Rough figures, taken from calculations and perturbed at random

- cubic Y2O3 (Ia-3), interstitial H next to interstitial H: approximate HSE transition level above valence band (+2/0) 3.43 eV
- alpha-quartz SiO2 (P3221), Sn on Si's site next to interstitial O: approximate HSE (remark: the host may rearrange around Sn_Si–O_i(-1)) transition level above valence band (0/-1) 3.19 eV
- corundum (alumina), O self-interstitial: approximate HSE (remark: the host may rearrange around O_i(+2)) transition level above valence band (+2/+1) 0.79 eV
- ordered Hf0.5Zr0.5O2 (No. 7), Si substituting for Hf complexed with Al substituting for Hf, an ordered alloy: approximate HSE (remark: some electrons of Al_Hf–Si_Hf(-3) may be the host's own) transition level above valence band (-1/-3) 4.58 eV
- HfSiO4 (I41/amd), Si vacancy: approximate HSE (remark: v_Si(-4) may not be converged; v_Si can rearrange into a lower defect) transition level above valence band (-1/-4) 2.86 eV
- c-silicon, monovacancy complexed with Ga on a lattice site: approximate HSE transition level above valence band (+1/0) 0.11 eV
- monoclinic hafnium oxide, H interstitial defect complexed with Ca substituting for Hf: approximate HSE (remark: the host may rearrange around Ca_Hf–H_i(+1)) transition level above valence band (+1/-1) 0.71 eV
- 4H-silicon carbide, B substituting for C complexed with Al substituting for Si: approximate HSE transition level above valence band (+4/0) -0.45 eV
- wurtzite gallium nitride (No. 186), In substituting for Ga complexed with C substituting for N: approximate HSE (remark: C_N–In_Ga(+5) may not be converged) transition level above valence band (+5/+3) -0.04 eV
- wurtzite aluminum nitride, H interstitial defect complexed with Zn substituting for Al: approximate HSE transition level above valence band (0/-2) 4.09 eV
- monoclinic gallium oxide, Zn substituting for Ga complexed with Fe substituting for Ga: approximate HSE transition level above valence band (+1/0) 0.76 eV